In place of calculations or measurements, all entries below give a machine-learned model's estimate of what the named method would yield. Some random noise has been added.

The short answer is that the ML-r2SCAN+rVV10 relaxed adhesion energy (work per area to split the interface, minimized over which surface keeps the impurity) for the Pd(001)/W-ended W2B(001) (CuAl2 structure) interface after the addition of S at an areal density of 4.9 nm^-2 (remark: this method has passed no lab check, and failed one on pairs that react) is 2.7 J/m².
[ML-r2SCAN+rVV10] The relaxed separation work for the Sb(0001)/tugarinovite-type MoO2(010) stack with S at 14.0 atoms per nm² between the layers (remark: this method has passed no lab check, and failed one on pairs that react) is 0.4 J/m².
The short answer is that the ML-r2SCAN relaxed work of separation (cost per unit area of detaching the film, with the impurity on the more favourable face) for an interface holding 1/4 ML of O between Pd(111) and baddeleyite-type ZrO2(111) (remark: not checked against measurements) is 0.7 J/m².
ML-r2SCAN+rVV10 puts the work of separation (relaxed separated slabs minus the joined interface, per unit area, with the impurity on its preferred side) for a layer of In(101) on a substrate of Sr-ended cubic perovskite-type SrMoO3(001) with 11.5 atoms/nm² of C sandwiched between them (remark: this method has passed no lab check, and failed one on pairs that react) at 0.5 J/m2.
The ML-r2SCAN+rVV10 result for the work of separation of an interface holding 1.4e15 S atoms per square centimetre between RuAl(110) and rock salt-type NaCl(110) (remark: this method failed a lab check: a work of adhesion's change between two substrates) is 0.5 J/m².
The entry for the Ru(0001)/OsO2(110) (rutile structure) boundary decorated with 3.3 atoms of O per square nanometre (remark: this method has passed no lab check, and failed one on pairs that react) records the ML-r2SCAN+rVV10 work of separation (relaxed, with the impurity staying on whichever surface gives the lower energy) as 2.3 J/m².
As for Na(110) bonded to rock salt-type BaO(001) with 3.3 atoms/nm² of F in between (remark: this method failed a lab check: a work of adhesion's change between two substrates), the work of separation (relaxed separated slabs minus the joined interface, per unit area, with the impurity on its preferred side) with ML-r2SCAN+rVV10 comes out at about 0.41 J/m².
With ML-r2SCAN+rVV10, the relaxed separation work for an interface holding S at 0.85 monolayer coverage between Au(111) and zinc blende-type SiC(110) (remark: this method failed its lab check) is 0.7 J/m².
We consider the Na(110)-on-N-ended TaN(11-21) (ε-TaN structure) interface carrying O at a dose of 1.1e15 cm^-2 (remark: this method has passed no lab check, and failed one on pairs that react), for which the ML-r2SCAN+rVV10 relaxed interfacial work of separation is 1.8 J/m².
For the work of separation (relaxed separated slabs minus the joined interface, per unit area, with the impurity on its preferred side) for Al3Sc(111) bonded to C49-type TiSi2(010) with 0.25 ML of Al in between (remark: not checked against measurements), the ML-r2SCAN value is 1.6 J/m2.
For the Cu(111)/spinel-type MgGa2O4(001) junction incorporating F at a dose of 8.7e14 cm^-2 (remark: this method failed a lab check: a work of adhesion's change between two substrates), the ML-r2SCAN+rVV10 relaxed work of separation (impurity left on the energetically preferred surface) is about 0.9 J/m2.
For a system consisting of anti-CdI2-type Ta2C(01-12) covered first with 1.2e15 F atoms per square centimetre and then with Zn(0001) (remark: this method has passed no lab check, and failed one on pairs that react), the ML-r2SCAN+rVV10 relaxed interfacial work of separation is about 0.5 J/m².
The predicted relaxed film-substrate work of separation for Ta(110)/LiYF4(101) (scheelite structure) with 6.6 atoms/nm² of H between film and substrate (remark: not checked against measurements), using ML-r2SCAN, is 0.5 J/m².
This section concerns a layer of Al3Sc(111) on a substrate of rock salt-type ZrC(001) with 1.1e15 B atoms per square centimetre sandwiched between them (remark: this method has passed no lab check, and failed one on pairs that react), whose work of separation after relaxation in ML-r2SCAN+rVV10 is 2.81 J/m2.
With the ML-r2SCAN+rVV10 functional, the relaxed separation work for NbB(111) (CrB structure) coated with Zn(0001), with 7.3 C atoms per square nanometre at the boundary (remark: this method has passed no lab check, and failed one on pairs that react) works out to 1.4 J/m2.
When the interface between Cr(110) and N-ended ε-TaN-type TaN(11-21) containing O at a dose of 8.6e14 cm^-2 (remark: not checked against measurements) is treated with ML-r2SCAN, the work of separation after relaxation is about 1.4 J/m2.
Our ML-r2SCAN+rVV10 estimate of the relaxed separation work (lower of the values for leaving the impurity on the film or on the substrate) for Cd(0001) on B-ended ScB2(11-21) (aluminium diboride structure) with 3.6 Mg atoms per square nanometre trapped beneath the film (remark: this method has passed no lab check, and failed one on pairs that react) is about 1.45 J/m2.
